A neutral Rb vacancy in RbLaW2O8 (I-4) (Rb-rich) was studied in ML-r2SCAN, where its energy of formation equals 5.69 eV.
A neutral Co vacancy (V_Co) in Mn2Co2NiAuAl2 (P-4m2) (under cobalt-rich conditions) was studied in ML-r2SCAN, where its energy of formation equals 0.92 eV.
Within ML-r2SCAN, a neutral Sr vacancy (V_Sr) in ordered Sr0.4Ba0.6 (Cmce) (under strontium-rich conditions) is found to have an energy of formation of 0.91 eV.
Within ML-r²SCAN+rVV10, a neutral C vacancy (V_C) in C26H12N4S2 (P-1) (under carbon-rich conditions) is found to have an energy of formation of 0.16 eV.
Within ML-r2SCAN, a neutral Bi vacancy in Zn15Hg21Bi6Rh2 (Pmmm) (Bi-rich) is found to have an energy of formation of 0.53 eV.
Within ML-r2SCAN, a neutral S vacancy (V_S) in SrAcRu2S6 (Pmn2_1) (under sulfur-rich conditions) is found to have an energy of formation of 2.18 eV.
Within ML-r2SCAN, a neutral B vacancy in CeCo12B6 (R-3m) (B-rich) is found to have an energy of formation of 1.93 eV.
Within ML-r²SCAN+rVV10, a neutral Se vacancy in K2Bi4Se7 (P21/m) (Se-rich) is found to have an energy of formation of 1.83 eV.
Within ML-r2SCAN, a neutral Hf vacancy (V_Hf) in Ti3GeHf (Cmcm) (under hafnium-rich conditions) is found to have an energy of formation of 2.99 eV.
Within ML-r²SCAN+rVV10, a neutral Li vacancy (V_Li) in LiInS2 (P-4m2) (under lithium-rich conditions) is found to have an energy of formation of 4.09 eV.
Within ML-r2SCAN, a neutral Fe vacancy (V_Fe) in FeCo3Rh2 (Cmmm) (under iron-rich conditions) is found to have an energy of formation of 2.04 eV.
A neutral C vacancy (V_C) in ThHfTi2C4 (R3m) (under carbon-rich conditions) was studied in ML-r2SCAN, where its energy of formation equals -0.17 eV.
Within ML-r2SCAN, a neutral Bi vacancy (V_Bi) in MgPd14Bi (P4/mmm) (under bismuth-rich conditions) is found to have an energy of formation of 2.75 eV.
A neutral Ge vacancy (V_Ge) in Mg2Ga4Ge (I4/mmm) (under germanium-rich conditions) was studied in ML-r2SCAN, where its energy of formation equals 0.70 eV.
A neutral N vacancy (Vac_N) in NdInVN3 (P4/nmm) (under nitrogen-rich conditions) was studied in ML-r2SCAN, where its energy of formation equals 1.04 eV.
Within ML-r2SCAN, a neutral B vacancy (V_B) in ScB2 (P6/mmm) (under boron-rich conditions) is found to have an energy of formation of 3.41 eV.
Within ML-r2SCAN, a neutral S vacancy (V_S) in Ho2S3 (Fddd) (under sulfur-rich conditions) is found to have an energy of formation of 4.76 eV.
Within ML-r²SCAN+rVV10, a neutral B vacancy (V_B) in C14H8B2N6O (P2_1) (under boron-rich conditions) is found to have an energy of formation of 4.89 eV.
A neutral Sn vacancy (V_Sn) in La2Pt3Sn (P6_3/mmc) (under tin-rich conditions) was studied in ML-r2SCAN, where its energy of formation equals 2.17 eV.
A neutral Ge vacancy (V_Ge) in Ga2GeO5 (P2_1/c) (under germanium-rich conditions) was studied in ML-r2SCAN, where its energy of formation equals 9.57 eV.
A neutral B vacancy in W2ZnB2 (P4/mbm) (B-rich) was studied in ML-r2SCAN, where its energy of formation equals 0.79 eV.
A neutral Sr vacancy (V_Sr) in Sr2SiO4 (Pnma) (under strontium-rich conditions) was studied in ML-r2SCAN, where its energy of formation equals 10.04 eV.
A neutral Sr vacancy (V_Sr) in Sr2CdMgO2Se2 (P3m1) (under strontium-rich conditions) was studied in ML-r2SCAN, where its energy of formation equals 8.17 eV.
Within ML-r2SCAN, a neutral Li vacancy (V_Li) in K2Li2GeO4 (P-1) (under lithium-rich conditions) is found to have an energy of formation of 4.87 eV.
Within ML-r²SCAN+rVV10, a neutral Cd vacancy in SrCdS2 (Pnma) (Cd-rich) is found to have an energy of formation of 3.29 eV.
Within ML-r2SCAN, a neutral Ba vacancy (V_Ba) in Ba2Ga7Sn (P4mm) (under barium-rich conditions) is found to have an energy of formation of 3.16 eV.
A neutral Y vacancy (V_Y) in YZr2Ge2 (I4/mmm) (under yttrium-rich conditions) was studied in ML-r2SCAN, where its energy of formation equals 3.31 eV.
A neutral Cu vacancy (V_Cu) in CuAu2MnSe4 (P-42m) (under copper-rich conditions) was studied in ML-r²SCAN+rVV10, where its energy of formation equals 0.90 eV.
Within ML-r²SCAN+rVV10, a neutral P vacancy in SrSi3P4 (Pnma) (P-rich) is found to have an energy of formation of 2.43 eV.
Within ML-r2SCAN, a neutral O vacancy (V_O) in FeMo3O6 (Iba2) (under oxygen-rich conditions) is found to have an energy of formation of 4.60 eV.
Within ML-r²SCAN+rVV10, a neutral Po vacancy (V_Po) in Rb2PoBr4 (P4/mmm) (under polonium-rich conditions) is found to have an energy of formation of 1.26 eV.
Within ML-r²SCAN+rVV10, a neutral Co vacancy (V_Co) in La6CoBi2 (Amm2) (under cobalt-rich conditions) is found to have an energy of formation of 0.35 eV.